Estimated by a model fitted to DFT

Formula & Space group & Case & Method & Binding energy of the complex formed via Cu_Si(-3) + Zr_Si(0) → Cu_Si–Zr_Si(-3) [eV] \\
\hline
quartz (SiO2) & P3221 & nearest-neighbour pair of substitutional Cu on the Si site and Zr at a site normally held by Si & ML-estimated HSE06 & 0.4 \\